Rough figures, taken from calculations and perturbed at random

Formula  Case  Method  Remark  Result
4H-carborundum  defect pair of Be at the Si position and Sc at the Si position  approximate HSE  Be_Si–Sc_Si can rearrange into a lower defect  (-/2-) level relative to the valence band maximum 2.07 eV
baddeleyite (zirconium oxide)  defect pair of Hf at the Zr position and Si at the Zr position  approximate HSE  -  pairing energy for Hf$_{Zr}^{×}$ + Si$_{Zr}^{×}$ → (Hf$_{Zr}$–Si$_{Zr}$)$^{×}$ (positive = bound) 0.23 eV
theta-aluminium oxide  defect pair of F at the O position and Mg at the Al position  approximate HSE  -  (0/2-) level relative to the valence band maximum 6.3 eV